| formula | symmetry | case | method | remark | result |
|---|---|---|---|---|---|
| bilayer PdTe | - | - | ML-r2SCAN+rVV10 | this method failed a lab check | ideal work of separation 0.761 J/m2 |
| monoclinic In5Bi3O | C2/m, No. 12 | - | ML-r²SCAN | without LO-TO splitting | ω_max(Γ) 355 cm^-1 |
| a-Pb0.16Te0.84 | - | - | ML-r2SCAN+rVV10 | a learned potential made the glass | formation energy per atom (E_form) 0.01 eV per atom |
| a-Co0.59B0.33C0.08 | - | - | ML-r²SCAN | a learned potential made the glass; the modulus is about 15% above a fully relaxed glass's | modulus of elasticity 217 GPa |
| orthorhombic SrMg11Ni2Pd4 | Imm2, No. 44 | - | ML-r²SCAN | - | elastic shear modulus 26.4 GPa |
| Y3Pd7 | C2/m | - | ML-r²SCAN | - | K_0 126 GPa |
| NiAl on SiGe(001) | - | - | ML-r2SCAN with HSE06 band edges | this method failed a lab check | Schottky barrier to the conduction band 0.64 eV |
| trigonal GaSiSe3 | P-31m, No. 162 | - | ML-r2SCAN+rVV10 | - | effective mass of electrons 0.192 mₑ |
| monoclinic SrPbCrSnO6 | Pc, No. 7 | (10-1) surface | ML-GGA-PBEsol | - | surface energy γ 0.97 J/m2 |
| monoclinic CaV2S4 | C2/m, No. 12 | - | ML-r²SCAN | - | K_0 65 GPa |
| orthorhombic TiB2O5 | Amm2, No. 38 | - | ML-r2SCANh | - | high-frequency dielectric constant 3.24 |
| Al0.0625Ga0.9375As0.1875Sb0.8125/GaAs0.5Sb0.5 on InP(001) | - | - | ML-HSE06 + SOC | this method failed a lab check | CBM of the second layer relative to the first layer -0.26 eV |